# Machine-learning estimates for real and hypothetical materials (not calculations)

Crystal  Symmetry  Functional  Result
CsK$_2$Gd(PO$_4$)$_2$  P$\bar{3}$m1, trigonal  ML-r2SCAN and HSE06  high-frequency dielectric constant ε$_∞$ 2.62
TlYSe$_2$  R$\bar{3}$m, rhombohedral  ML-r2SCAN and r2SCAN+rVV10  high-frequency dielectric constant ε$_∞$ 7.39
Na$_2$CdGeO$_4$  Pca2$_1$, orthorhombic  ML-DFT (r2SCAN)  high-frequency dielectric constant ε$_∞$ 2.98
Sr$_2$SmMgN$_3$  P2$_1$, monoclinic  ML-hybrid DFT (HSE06)  high-frequency dielectric constant ε$_∞$ 5.80
TaSb$_3$V$_4$O$_{20}$  Pm, monoclinic  ML-DFT (r2SCAN)  electronic part of the relative permittivity at the r²SCAN level 3.93
ZnAl$_2$O$_4$ (zinc aluminate)  Fd$\bar{3}$m, cubic  ML-r2SCANh  high-frequency dielectric constant ε$_∞$ 3.14
CaMg$_2$WN$_4$  Pmn2$_1$, orthorhombic  ML-DFT (r2SCAN)  high-frequency dielectric constant ε$_∞$ 4.68
LaVO$_4$ (lanthanum vanadate)  I4$_1$/amd, tetragonal  ML-hybrid DFT (HSE06)  high-frequency dielectric constant ε$_∞$ 3.64
ordered Ta$_{0.4}$Nb$_{0.6}$AlO$_4$  P2/c, monoclinic  ML-DFT (r2SCAN)  electronic part of the relative permittivity at the r²SCAN level 4.50
ordered GaAs$_{0.8}$P$_{0.2}$  I$\bar{4}$m2, tetragonal  ML-hybrid DFT (HSE06)  high-frequency dielectric constant ε$_∞$ 10.3
CdInAlO$_4$  Imma, orthorhombic  ML-HSE06, on the structure from r2SCAN+rVV10  high-frequency dielectric constant (HSE06) 3.69
BaSrSc2O5  C2/m  ML-DFT (r2SCAN)  electronic part of the relative permittivity at the r²SCAN level 4.02
SrZn$_2$N$_2$  I4/mcm, tetragonal  ML-DFT (r2SCAN)  high-frequency dielectric constant ε$_∞$ 6.90
AgPt$_2$F$_5$  C2/m, monoclinic  ML-hybrid DFT (HSE06)  high-frequency dielectric constant ε$_∞$ 3.56
KWO$_3$F  P2$_1$/m, monoclinic  ML-DFT (r2SCAN)  electronic part of the relative permittivity at the r²SCAN level 2.94
SrY$_2$S$_4$  Fd$\bar{3}$m, cubic  ML-hybrid DFT (HSE06)  high-frequency dielectric constant ε$_∞$ 4.43